Rough figures, taken from calculations and perturbed at random

HfO₂ (space group Pca2₁), Sc_Hf–La_Hf pair / approximate HSE06 / pair binding energy for Fermi level in the middle of the gap (positive = bound): 0.34 eV